Estimated by a model fitted to DFT

manganese phosphorus trisulfide (001) (C2/m)/SrMg2N2(0001) (P-3m1) interface
functional: ML-estimated r²SCAN+rVV10
work of separation: 0.6 J/m²

chrome carbide (101) (Pnma)/ruthenium(10-10) (P63/mmc) interface
functional: ML-estimated r²SCAN+rVV10
work of separation: 5.7 J/m²

KAgO(101) (I4/mmm)/tin tungstate (010) (Pnna) interface
functional: ML-estimated r²SCAN+rVV10
work of separation: 0.8 J/m²

HfRu(111) (Pm-3m)/indium antimonide (111)A (F-43m) interface
functional: ML-estimated r²SCAN+rVV10
remark: this method failed a lab check: work of separation
work of separation: 3 J/m²

Ti6Ge5(010) (Ibam)/hafnium disulfide (0001) (P-3m1) interface
functional: ML-estimated r²SCAN+rVV10
remark: this method failed a lab check: work of separation
work of separation: 0.8 J/m²

hafnium oxide (210) (Pca21)/disilicon dinitride oxide (100) (Cmc21) interface
functional: ML-estimated r²SCAN+rVV10
work of separation: 3.3 J/m²

TaNi2(001) (I4/mmm)/barium stannate (100) (Pm-3m) interface
functional: ML-estimated r²SCAN+rVV10
remark: this method failed a lab check: work of separation
work of separation: 2.2 J/m²

molybdenum ditelluride (001) (P21/m)/Ni3Sn4(20-1) (C2/m) interface
functional: ML-estimated r²SCAN+rVV10
work of separation: 0.7 J/m²

Fm-3m VH2(111) on P63/mmc InSe(0001)
functional: ML-estimated r²SCAN+rVV10
remark: this method failed a lab check: work of separation
work of separation: 0.3 J/m²

P-3m1 Ge2As2Te5(0001) on R-3m NaHoS2(0001)
functional: ML-estimated r²SCAN+rVV10
work of separation: 0.3 J/m²

Cr3C(011) (Pnma)/palladium monosilicide (101) (Pnma) interface
functional: ML-estimated r²SCAN+rVV10
work of separation: 3.5 J/m²

Im-3m Mo(110) on P-421m BaTe3(101)
functional: ML-estimated r²SCAN+rVV10
remark: this method failed a lab check: work of separation
work of separation: 2.4 J/m²

sodium(100) (Im-3m)/titanium dioxide (100) (P42/mnm) interface
functional: ML-estimated r²SCAN+rVV10
remark: this method failed a lab check: work of separation
work of separation: 1.1 J/m²

iridium(110) (Fm-3m)/indium monoselenide (0001) (R3m) interface
functional: ML-estimated r²SCAN+rVV10
remark: this method failed a lab check: work of separation
work of separation: 1.5 J/m²

Hf2Ge(101) (I4/mcm)/tungsten disilicide (101) (I4/mmm) interface
functional: ML-estimated r²SCAN+rVV10
work of separation: 3.5 J/m²

cesium(110) (Im-3m)/Ba4As2O(001) (I4/mmm) interface
functional: ML-estimated r²SCAN+rVV10
remark: this method failed a lab check: work of separation
work of separation: 0.3 J/m²

CuPd(110) on a divanadium carbide (110) substrate
functional: ML-estimated r²SCAN+rVV10
remark: this method has passed no lab check, and failed one on pairs that react
work of separation: 3.9 J/m²

Ccce AuSn4(010) on Fm-3m Pb(111)
functional: ML-estimated r²SCAN+rVV10
work of separation: 1 J/m²

Pm-3m Ni3Si(100) on Fddd InOF(011)
functional: ML-estimated r²SCAN+rVV10
remark: this method failed a lab check: work of separation
work of separation: 1.6 J/m²

SrHg(110) (Pm-3m)/lutetium nitride (100) (Fm-3m) interface
functional: ML-estimated r²SCAN+rVV10
remark: this method failed a lab check: work of separation
work of separation: 0.9 J/m²

bismuth tantalate (110) (Pnna)/aluminum nitride (10-10) (P63mc) interface
functional: ML-estimated r²SCAN+rVV10
work of separation: 1.9 J/m²

PdCoO2(01-12) (R-3m)/zinc silicon arsenide (101) (I-42d) interface
functional: ML-estimated r²SCAN+rVV10
remark: this method failed a lab check: work of separation
work of separation: 0.7 J/m²

R-3c InF3(01-12) on Cm AlGa3N4(010) [wurtzite (11-20)]
functional: ML-estimated r²SCAN+rVV10
work of separation: 2.2 J/m²

Fm-3m Rh(110) on P4132 Mo3Al2C(110)
functional: ML-estimated r²SCAN+rVV10
work of separation: 5.5 J/m²

PrHg(100) (Pm-3m)/CuAu(101) (P4/mmm) interface
functional: ML-estimated r²SCAN+rVV10
work of separation: 2.6 J/m²

zirconium monotelluride (10-11) (P-6m2)/titanium monoselenide (10-10) (P63/mmc) interface
functional: ML-estimated r²SCAN+rVV10
work of separation: 1.4 J/m²

zirconium tritelluride (10-1) (P21/m)/SiGe(110) (F-43m) interface
functional: ML-estimated r²SCAN+rVV10
remark: this method failed a lab check: work of separation
work of separation: 1.4 J/m²

thallium(10-10) (P63/mmc)/platinum(100) (Fm-3m) interface
functional: ML-estimated r²SCAN+rVV10
work of separation: 3 J/m²

vanadium dihydride (111) (Fm-3m)/Sc5Si3(0001) (P63/mcm) interface
functional: ML-estimated r²SCAN+rVV10
work of separation: 2.2 J/m²

Cmcm TiSi2(010) on P-3m1 La2O2S(01-11)
functional: ML-estimated r²SCAN+rVV10
remark: this method failed a lab check: work of separation
work of separation: 1.2 J/m²

PtSn(10-10) (P63/mmc)/tantalum pentoxide (110) (C2/c) interface
functional: ML-estimated r²SCAN+rVV10
remark: this method failed a lab check: work of separation
work of separation: 1.1 J/m²

ruthenium diboride (100) (Pmmn)/Cu2MgSiS4(010) (Pmn21) interface
functional: ML-estimated r²SCAN+rVV10
remark: this method failed a lab check: work of separation
work of separation: 1.3 J/m²